# Estimates from a network trained on simulations for materials that may not exist (not simulated directly)

Task: estimate the ML-r²SCAN+rVV10 with HSE06 band edges result for a CoAl (110) coating on anatase-type TiO2 (101).
Answer: n-type SBH 0.14 eV